Rough figures, taken from calculations and perturbed at random

## wurtzite GaN (space group P63mc), Mg substituting for Ga with the F-on-N substitution as its nearest neighbour
approximate HSE06 results
binding energy (positive if they attract) (between neutral defects): 3.77 eV